## non-crystalline Ag₀.₁₉Ge₀.₀₆Sb₀.₁₂Te₀.₆₃
ML-r2SCAN+rVV10 results
remark: a learned potential made the glass
density: 6.42 g/cm³

## non-crystalline B₀.₈₁Pb₀.₁₅Zr₀.₀₄O₁.₄₄₅
ML-r2SCAN+rVV10 results
remark: a learned potential made the glass
density: 3.51 g/cm³

## non-crystalline Zr₀.₆₆Ge₀.₂₈Ti₀.₀₆O₂
ML-r2SCAN+rVV10 results
remark: a learned potential made the glass
density: 5.07 g/cm³

## a-Fe₀.₈₁Al₀.₀₆B₀.₁₃
ML-r2SCAN results
remark: a learned potential made the glass
density: 7.15 g/cm³

## non-crystalline Sn₀.₀₇Ge₀.₄₅Te₀.₂S₀.₂₈
ML-r2SCAN+rVV10 results
remark: a learned potential made the glass
density: 4.73 g/cm³

## amorphous Ge32Si10Se58
ML-r2SCAN+rVV10 results
remark: a learned potential made the glass
density: 4.26 g/cm³

## non-crystalline In₀.₆₉Ge₀.₁₉Nb₀.₀₉Si₀.₀₃O₁.₇
ML-r2SCAN+rVV10 results
remark: a learned potential made the glass
density: 6.10 g/cm³

## non-crystalline Sb₀.₅₉Se₀.₁₂S₀.₂₉
ML-r2SCAN+rVV10 results
remark: a learned potential made the glass
density: 5.10 g/cm³

## amorphous Fe47Co24P25Ga4
ML-r2SCAN results
remark: a learned potential made the glass
density: 7.30 g/cm³

## non-crystalline Ti₀.₆Mg₀.₃₅Al₀.₀₅O₁.₆₂₅
ML-r2SCAN+rVV10 results
remark: a learned potential made the glass
density: 3.67 g/cm³

## glassy 77.7TiO2–16GeO2–6.4Nb2O5 (mol%)
ML-r2SCAN+rVV10 results
remark: a learned potential made the glass
density: 4.05 g/cm³

## amorphous Si63Al20Ba14C3 oxynitride with 45% N
ML-r2SCAN+rVV10 results
remark: a learned potential made the glass
density: 3.33 g/cm³